## HfSiO₄ covered by MoTi
ML-r2SCAN results
remark: a learned potential made the glass
unrelaxed Wad: 2.59 J m-2

## Al₂O₃ covered by largely disordered SbMg, interfacial oxygen 4.5 nm⁻²
ML-r2SCAN results
remark: a learned potential made the glass
unrelaxed Wad: 2.88 J m-2

## Al₂O₃ covered by crystalline GaW
ML-r2SCAN results
remark: a learned potential made the glass
unrelaxed Wad: 1.30 J m-2

## Al₂O₃ covered by crystalline Y
ML-r2SCAN results
remark: a learned potential made the glass
unrelaxed Wad: 4.40 J m-2

## ZrO₂ covered by HfPb
ML-r2SCAN results
remark: a learned potential made the glass
unrelaxed Wad: 1.78 J m-2

## Fe3Rh on amorphous HfO2
ML-r2SCAN results
remark: a learned potential made the glass
unrelaxed Wad: 2.10 J m-2

## Al₂O₃ covered by crystalline HfRh
ML-r2SCAN results
remark: a learned potential made the glass
unrelaxed Wad: 3.53 J m-2

## Al₂O₃ covered by Ca₃Au, interfacial oxygen 7 nm⁻²
ML-r2SCAN results
remark: a learned potential made the glass
unrelaxed Wad: 2.49 J m-2

## HfO₂ covered by PdSc
ML-r2SCAN results
remark: a learned potential made the glass
unrelaxed Wad: 3.23 J m-2

## HfSiO₄ covered by crystalline Hf₃NbN₄, interfacial oxygen 7 nm⁻²
ML-r2SCAN results
remark: a learned potential made the glass
unrelaxed Wad: 3.66 J m-2

## ZrO₂ covered by crystalline RuV
ML-r2SCAN results
remark: a learned potential made the glass
unrelaxed Wad: 3.32 J m-2

## Al₂O₃ covered by crystalline PtN
ML-r2SCAN results
remark: a learned potential made the glass
unrelaxed Wad: 1.46 J m-2

## HfO₂ covered by largely disordered Al₃Sc
ML-r2SCAN results
remark: a learned potential made the glass
unrelaxed Wad: 2.52 J m-2

## crystalline W3Ta on amorphous ZrO2
ML-r2SCAN results
remark: a learned potential made the glass
unrelaxed Wad: 3.49 J m-2

## Mo3Ru on amorphous HfSiO4 with 7 O/nm² between them
ML-r2SCAN results
remark: a learned potential made the glass
unrelaxed Wad: 1.50 J m-2

## SiO₂ covered by largely disordered Cr₃Ca
ML-r2SCAN results
remark: a learned potential made the glass
unrelaxed Wad: 3.27 J m-2

## Al₂O₃ covered by crystalline ScWC₂
ML-r2SCAN results
remark: a learned potential made the glass
unrelaxed Wad: 1.73 J m-2

## HfSiO₄ covered by W₃Rh, interfacial oxygen 2 nm⁻²
ML-r2SCAN results
remark: a learned potential made the glass
unrelaxed Wad: 1.56 J m-2

## Al₂O₃ covered by crystalline HfWC₂
ML-r2SCAN results
remark: a learned potential made the glass
unrelaxed Wad: 1.51 J m-2

## largely disordered CdSc on amorphous HfSiO4
ML-r2SCAN results
remark: a learned potential made the glass
unrelaxed Wad: 2.77 J m-2

## Al₂O₃ covered by largely disordered BaFe
ML-r2SCAN results
remark: a learned potential made the glass
unrelaxed Wad: 2.51 J m-2

## HfO₂ covered by Y₃Pt, interfacial oxygen 7 nm⁻²
ML-r2SCAN results
remark: a learned potential made the glass
unrelaxed Wad: 3.66 J m-2

## SiO₂ covered by In₃Ta
ML-r2SCAN results
remark: a learned potential made the glass
unrelaxed Wad: 0.07 J m-2

## crystalline PdRu on amorphous Al2O3
ML-r2SCAN results
remark: a learned potential made the glass
unrelaxed Wad: 1.20 J m-2